Surrogate-model predictions

Formula & Space group & Case & Functional & Remark & Result \\
\hline
c-Si & - & interstitial copper atom complexed with an arsenic substitutional & estimated HSE06 & - & pair binding energy (> 0 is attractive) for (As$_{Si}$-Cu$_{i}$)$^{1+}$ from As$_{Si}^{1+}$ + Cu$_{i}^{0}$ 0.04 eV \\
GaAs & F-43m & F migration by the vacancy mechanism, zinc-blende, on As's site, paired with a vacancy of As, charge -1 & surrogate HSE06 & - & migration barrier 2.58 eV \\
bixbyite In2O3 & Ia-3 & vacancy of O next to interstitial Na & ML-HSE06 & shallow levels aren't counted & (1+/2+) level relative to the valence band maximum 2.27 eV \\
zinc-blende CdTe & F-43m & Si on Te's site next to interstitial Li & ML-estimated HSE06 & - & pair binding energy (> 0 is attractive) for (Si$_{Te}$-Li$_{i}$)$^{1+}$ from Si$_{Te}^{0}$ + Li$_{i}^{1+}$ 0.32 eV \\
monoclinic ZrO$_{2}$ & P2$_{1}$/c, no. 14 & oxygen on the zirconium site complexed with zirconium-site calcium & ML-HSE06 & - & pair binding energy (> 0 is attractive) for Fermi level at the host's own trapped hole's level 0.53 eV \\
diamond-cubic Ge & - & interstitial potassium atom complexed with a phosphorus substitutional & surrogate HSE06 & shallow levels aren't counted & (0/2+) level relative to the valence band maximum 0.54 eV \\
beta-Ga$_{2}$O$_{3}$ & - & gallium-site tin complexed with gallium-site arsenic & ML-estimated HSE06 & - & pair binding energy (> 0 is attractive) for (As$_{Ga}$-Sn$_{Ga}$)$^{3+}$ from As$_{Ga}^{2+}$ + Sn$_{Ga}^{1+}$ -0.67 eV \\
2H-WS$_{2}$ & - & tungsten-site titanium complexed with sulfur-site tellurium & ML-estimated HSE06 & - & pair binding energy (> 0 is attractive) for (Te$_{S}$-Ti$_{W}$)$^{1-}$ from Te$_{S}^{0}$ + Ti$_{W}^{1-}$ 0.18 eV \\